{"formula": "orthorhombic SnBiTi", "sg": "#69", "xc": "ML-DFT-r2SCAN", "predicted E_gap [eV]": 0.00}
{"formula": "Sb (0001) bonded to MnP-structured NiGe (210)", "xc": "ML-r²SCAN+rVV10", "remark": "this method failed a lab check", "work of separation W_sep [J/m^2]": 0.95}
{"formula": "Zr(0001) on LiTaO3(10−10) (lithium niobate structure)", "xc": "ML-r²SCAN+rVV10", "remark": "this method failed a lab check", "work of separation W_sep [J/m^2]": 2.31}
{"formula": "tetragonal Zn5Cu4Ti", "sg": "#123", "xc": "ML-DFT-r2SCAN", "predicted E_gap [eV]": 0.00}